formula & space group & case & functional & remark & result \\
\hline
InGaP$_{2}$(001)–Re$_{3}$B interface & - & - & ML-r2SCAN & - & interface energy 1.4 J/m² \\
hexagonal MoS$_{2}$(0001)/KBr(110) heterojunction & - & - & ML-r2SCAN+rVV10 with HSE06 band edges & - & valence offset (film less substrate) 1.1 eV \\
BaTa3CuNi11 & P4/mmm & - & ML-r2SCAN & without LO-TO splitting & highest zone-center phonon 302 cm⁻¹ \\
AcBaO2Br & I4mm & - & ML-r2SCAN & - & electronic permittivity by r2SCAN 3.7 \\
Ga$_{0.875}$Al$_{0.125}$As/AlAs$_{0.3125}$P$_{0.1875}$Sb$_{0.5}$ heterostructure grown on InP(001) & - & - & ML-HSE06 + SOC & this method failed a lab check & hole barrier from the first layer into the second 0.2 eV \\
LiYSeS & R3m & (10-17) surface & an ML model of the study of adsorption in HSE06 (starting from r2SCAN+rVV10's structures) & - & adsorption energy of S by HSE06 0.2 eV \\
SrGa2S4 & Cccm & (011) surface, from the bulk band edges & ML-r2SCAN & - & ionization energy 6.7 eV \\
Sn$_{7}$SiO$_{16}$ & C2, no. 5 & - & ML-r2SCAN & - & electronic permittivity 4.0 \\